Predictions of a model fitted to DFT (not calculations)

Calculations on CoBi2 [Pnnm] with ML-r2SCAN+rVV10 yield an ωp of 3.06 eV.

With ML-r2SCAN meta-GGA, we obtain for MnNi3Pt4 [I4/mmm] an ωp of 5.32 eV.

With ML-r2SCAN meta-GGA, we obtain for Sr2CaGa25Ir4Pd5 [P1] an ωp of 3.04 eV.

With ML-r2SCAN meta-GGA, we obtain for V4Fe2Si5 [Ibam] an ωp of 1.64 eV.

With ML-r2SCAN meta-GGA, we obtain for TaFeCoPt [Pmmm] an ωp of 3.99 eV.

Calculations on Sr6Ca6Y3Ge17Ru4 [P4/mmm] with ML-r2SCAN meta-GGA yield an ωp of 2.28 eV.

With ML-r2SCAN meta-GGA, we obtain for La4PtSn8 [Pmm2] an ωp of 3.25 eV.

Calculations on Zr6AgSn2 [P-62m] with ML-r2SCAN meta-GGA yield an ωp of 3.19 eV.

Calculations on Mo5Al [Cmmm] with ML-r2SCAN, from the Fermi surface yield an average plasma frequency of 4.15 eV.

With ML-r2SCAN meta-GGA, we obtain for RuRh4Pt7 [P-3m1] an ωp of 6.91 eV.

With ML-r2SCAN meta-GGA, we obtain for ZrCoIr [Pnma] an unscreened plasma frequency ωp from the r²SCAN functional of 2.43 eV.

With ML-r2SCAN meta-GGA, we obtain for Lu4Pd2MoZn [R-3m] an ωp of 3.74 eV.

Calculations on YCo2GeSi [I4mm] with ML-r2SCAN meta-GGA yield an ωp of 3.96 eV.

With ML-r2SCAN meta-GGA, we obtain for Au2SbP2 [C2/m] an ωp of 2.83 eV.

Calculations on LaNiCu2Si4 [R-3m] with ML-r2SCAN meta-GGA yield an ωp of 4.61 eV.

With ML-r2SCAN meta-GGA, we obtain for Y4Zr2FeCu2 [I-4m2] an ωp of 2.27 eV.